formula, space group, functional, remark, estimated volume deformation potential of the minimum direct band gap [eV]
Rb4Bi2S5, Pna21, ML-r2SCAN+rVV10, -, 0.74
NaI, P63mc, ML-r2SCAN+rVV10, -, -1.76
K9Sn8Ge4Au3, P1, ML-r²SCAN, -, 0.44
GaClF2, P4/ncc, ML-r²SCAN, -, -4.07
K4H14Cl2NO8Sm, P21, ML-r2SCAN+rVV10, 4f levels left out, -3.62
Cs2MnS2, Ibam, ML-r2SCAN+rVV10, -, -0.87
Yb2GaSbO7, Imma, ML-r²SCAN, -, -0.94
BaPd(BrO3)4, P1, ML-r²SCAN, -, -0.09
GeRuHfO6, P-31c, ML-r2SCAN+U, -, 0.08
Bi4AsPBrClO8, P-1, ML-r²SCAN, -, 0.22
K3Al2Cu2O6, Cm, ML-r²SCAN, -, -0.36
Zn3In2Se6, R3, ML-r²SCAN, -, -1.52